Crystal, Method, Remark, Static dielectric constant
amorphous Fe55Bi32Hf13 oxynitride with 24% N, ML-r2SCAN, a learned potential made the glass, 21.7
melt-quenched amorphous Si₃₀.₁Ba₁₀O₃₈.₉N₂₀.₉, ML-r2SCAN, a learned potential made the glass, 8.9